Properties predicted by machine learning (not first-principles results):

With ML-r²SCAN with HSE06's shift, we obtain for 73.4HfO₂-17.1Lu₂O₃-9.5Sc₂O₃ glass (mol%) (remark: a learned potential made the glass; this method failed a lab check) a refractive index at 633 nm of 2.055. Calculations on 49Nb₂O₅-31Ta₂O₅-20Al₂O₃ glass (mol%) with ML-r²SCAN with HSE06's shift (remark: a learned potential made the glass; this method failed a lab check) yield a refractive index at 633 nm of 2.039. Calculations on 69.5La₂O₃-30.5PbO glass (mol%) with ML-r²SCAN with HSE06's shift (remark: a learned potential made the glass; this method failed a lab check) yield a refractive index at 633 nm of 2.170. Calculations on amorphous Sc53Al47 oxide with ML-r²SCAN with HSE06's shift (remark: a learned potential made the glass; this method failed a lab check) yield a refractive index at 633 nm of 1.912. Calculations on 66.7In₂O₃-33.3SiO₂ glass (mol%) with ML-r²SCAN with HSE06's shift (remark: a learned potential made the glass; this method failed a lab check) yield a refractive index at 633 nm of 1.984. Calculations on amorphous Ta52Ni29Ti19 oxide with ML-r²SCAN with HSE06's shift (remark: a learned potential made the glass; this method failed a lab check) yield a refractive index at 633 nm of 2.137. With ML-r²SCAN with HSE06's shift, we obtain for Ga₄₇B₂₃C₁₄N₁₆ glass (ρ = 2.637 g/cm³) (remark: a learned potential made the glass; this method failed a lab check) a refractive index at 633 nm of 3.04. Calculations on Si₆₇N₂₇B₆ glass (ρ = 2.474 g/cm³) with ML-r²SCAN with HSE06's shift (remark: a learned potential made the glass; this method failed a lab check) yield a refractive index at 633 nm of 3.51. With ML-r²SCAN with HSE06's shift, we obtain for P₃₄H₁₈N₄₈ glass (ρ = 2.489 g/cm³) (remark: a learned potential made the glass; this method failed a lab check) a refractive index at 633 nm of 1.954. Calculations on amorphous Si69Al18B7Zr6 oxynitride with 16% N with ML-r²SCAN with HSE06's shift (remark: a learned potential made the glass; this method failed a lab check) yield a refractive index at 633 nm of 1.624. With ML-r²SCAN with HSE06's shift, we obtain for Al₀.₅₇Si₀.₃₆P₀.₀₇O₀.₈₅₇N₀.₅₉₅ glass (remark: a learned potential made the glass; this method failed a lab check) a refractive index at 633 nm of 1.802. With ML-r²SCAN with HSE06's shift, we obtain for Si₀.₆₇Al₀.₃₃O₀.₇₈₇N₀.₆₉₈ glass (remark: a learned potential made the glass; this method failed a lab check) a refractive index at 633 nm of 1.798. Calculations on 66SiO₂-24GeO₂-10BaO glass (mol%) with ML-r²SCAN with HSE06's shift (remark: a learned potential made the glass; this method failed a lab check) yield a refractive index at 633 nm of 1.546. Calculations on 50.4Bi₂O₃-31.9TiO₂-15.1Sc₂O₃-2.5Al₂O₃ glass (mol%) with ML-r²SCAN with HSE06's shift (remark: a learned potential made the glass; this method failed a lab check) yield a refractive index at 633 nm of 2.342. Calculations on amorphous Si88B8P4 oxide with ML-r²SCAN with HSE06's shift (remark: a learned potential made the glass; this method failed a lab check) yield a refractive index at 633 nm of 1.465. With ML-r²SCAN with HSE06's shift, we obtain for 58Ta₂O₅-25In₂O₃-17Nb₂O₅ glass (mol%) (remark: a learned potential made the glass; this method failed a lab check) a refractive index at 633 nm of 2.087.